# Learned estimates of DFT results for materials that may not exist (not simulated directly)

ML-r2SCAN+U gives SrFe8Sc4V2O24 (P-3m1, No. 164) a saturation magnetisation μ_0M_s of 0.003 T.